Estimates, from a fitted model

For each compound: ML-estimated hardness [HV]; ML-estimated enthalpy of formation from the elements [eV per atom]
LaTl9S6 | 77 -0.65
MnNiSnMo | 420 -0.12
NaAlCd2Ge2 | 300 -0.14
Li15N4 | 290 -0.40
Ga6O | 380 -0.45
Ti0.1Zr0.9 | 210 -0.07
Mg2Cd11 | 100 -0.03
Sr3S2Cl2 | 140 -2.63
B2Pt5Rh | 546 -0.21
Ge3As4 | 470 -0.07
Na2Tb6PbO12 | 715 -3.16
TaC2 | 3200 -0.33
Ta3Ge (Pm-3n) | 900 -0.23
CrNiB2 (Pnma, no. 62) | 1600 -0.39
Pb0.95Fe0.03Nb1.97Ti0.05Ta0.01O6 | 470 -2.53
SrGdTlS3 | 190 -1.90
Ni2FeRh5B2 | 681 -0.29
Ti0.39Zr0.61B2 | 2400 -1.07
Rh0.1Ru0.9 (P63/mmc) | 390 -0.01
Al0.1V1.9Fe2 | 622 -0.20
Mg21Ge25 | 350 -0.19
YbMn2N8 | 430 0.03
Ga4GeS8 | 440 -0.85
NaBRh3 | 607 -0.21
Gd0.15Y0.85Ni3 | 587 -0.37
YbAl9.23Co0.3Ni2.7 | 749 -0.47
O7B | 200 -0.39
HfSTe | 170 -1.37
Eu5Ge4 | 280 -0.81
SiRuSe | 900 -0.50
Ta0.96Re0.04 | 240 -0.04
Gd2FeTe4 | 190 -1.17